Machine-learning estimates, not calculations

[ML-predicted r²SCAN+rVV10] I-4 Zr3Te(110) on P4/nmm CaHBr(001) (remark: this method failed a lab check: work of separation): work of separation = 0.53 J/m²
[ML-predicted r²SCAN+rVV10] Im-3m W(100) on P-421c Pd4S(001): work of separation = 5.49 J/m²
[ML-predicted r²SCAN+rVV10] P-3m1 ZrTe2(0001) with a P4/mmm BaNb4O6(001) overlayer: work of separation = 0.9 J/m²
[ML-predicted r²SCAN+rVV10] R-3m Sb2Te2Se(0001) with a Pm-3m SrHg(111) overlayer (remark: this method failed a lab check: work of separation): work of separation = 0.86 J/m²
[ML-predicted r²SCAN+rVV10] P6_3mc CdS(0001)A with a F-43m AlSb(111)A overlayer: work of separation = 1.23 J/m²
[ML-predicted r²SCAN+rVV10] I-4 Cu2ZnSnS4(001) with a Fd-3m HfMo2(100) overlayer (remark: this method failed a lab check: work of separation): work of separation = 3.88 J/m²
[ML-predicted r²SCAN+rVV10] Fm-3m TiC(100) with a Fm-3m PaN(100) overlayer: work of separation = 2.54 J/m²
[ML-predicted r²SCAN+rVV10] Pnnm In4Se3(010) with a Pm-3m ThRh3(100) overlayer (remark: this method failed a lab check: work of separation): work of separation = 2.37 J/m²